# A fitted model's guesses for known or invented materials (not simulated directly)

AgZnGaSe3 [C2221], (110)-oriented surface; an ML model of the study of adsorption in HSE06+D4 (starting from r2SCAN's structures); adsorption energy of O by HSE06+D4: 2.14 eV
amorphous Hf97Zr3 oxynitride with 63% N; ML-r2SCAN+rVV10 (remark: a learned potential made the glass); density: 10.11 g/cm³
Ga0.75In0.25As/AlAs (substrate: InP(001)); ML-HSE06 with spin–orbit coupling (remark: this method failed a lab check); electron barrier from the first layer into the second: 0.55 eV
film of cubic NaCl (100) on hexagonal AlN (10-10); ML-r2SCAN+rVV10 (remark: this method failed a lab check); work of separation: 0.71 J/m²
Ag3Ba [Pmmn]; ML-r²SCAN; phonon-limited resistivity at 300 K: 19.8 μΩ cm
BeGe2 [P41212], (112) surface; ML-r²SCAN; surface energy: 0.99 J/m²
tetragonal SnO2 (100) covered by cubic NaCl (110), lattice match 3; ML-r2SCAN+rVV10 with HSE06 band edges; valence offset (film less substrate): 0.09 eV
BaFe2Co [R-3m], (10-14) surface; ML-RPBE; adsorption energy of C by RPBE: 2.06 eV
LiCdAlTe3 [C222], (100)-oriented surface; ML-r2SCAN+rVV10; surface energy: 0.43 J/m²
Cd3BeTe4 [P-43m]; ML-r2SCAN and r2SCAN+rVV10; static dielectric constant: 10.2
Y2InTi3N3 [P-42m], (001)-oriented surface; ML-r²SCAN; surface energy: 1.23 J/m²
C10H7BrN2O2 [P-1], at 300 K; ML-r²SCAN; isotopically pure lattice thermal conductivity: 1.58 W/(m K)